Estimates, from a fitted model

Columns: ML-estimated volume per atom [Å³]; ML-estimated characteristic Debye temperature [K]; ML-estimated coefficient of linear thermal expansion [10⁻⁶/K]; ML-estimated total thermal conductivity [W/m·K]
TmV₅O₁₄ = 13.70 396 7.7 2.0
K₂NaLaGa₂O₆ = 15.64 370 14.7 2.0
PrY3S6 = 23.2 308 11.5 1.6
Ag₂SeBr₄ = 28.4 118 27.6 0.30
TbGa₃Ru (space group Pm3̄m) = 17.42 318 12.2 16
SrIrCl₂ = 24.3 190 19.0 4.4
NiH₆C₄N₃F = 9.61 383 22.0 2.3
Mg(CdAs)₂ = 22.7 231 17.4 1.7
YMnB₅O₁₀ = 9.28 735 6.3 5.4
CF₅I₇N₄Zr = 26.9 135 28.3 1.0
Cu₂P = 13.04 328 16.9 37
NaCu₀.₀₂Zn₀.₉₈VO₄ = 13.53 389 12.3 2.2
Ni₂C = 9.23 448 11.7 27
Na3SmTl2As4S12 = 24.9 194 23.1 0.60
BaLi₂Hg₂O₄ = 15.26 225 19.0 1.4
LiCe₉W₁₆O₃₅ = 12.91 366 8.1 4.0
GdH₆Co₂NO₉ = 9.37 377 18.2 1.5
KTa₀.₁₁Nb₀.₈₉O₃ = 13.25 452 8.1 3.7
Sm₃SiBr₃O₅ = 18.09 287 14.7 1.6
Sr₂FeCo₅Si₅ = 15.51 411 11.5 16
AuS₄Sb = 24.1 180 15.2 2.4
Cu6Hg3In4Pt12 = 15.51 231 12.7 61
RbGd₂K₃Se₅ = 31.9 188 19.9 1.0
Na₃SmS₂O₉ = 12.98 401 19.7 1.4
As₂O₉Te₂ = 13.94 327 10.4 3.1
Y₃Si₂Te₃ = 26.9 247 12.9 6.2
Na₂Ag₄S₃ = 20.2 205 25.6 0.51
CeHIO₅ = 13.96 277 16.6 1.7
Rb₄Ga₂Te₅ = 39.6 136 25.8 0.66
Li₅Ta₃Co₄O₁₄ = 10.22 480 12.5 2.6
KBiH4NO3F = 11.92 258 24.2 0.8
H₅WP₃Cl₄O₃ = 17.21 198 25.1 2.2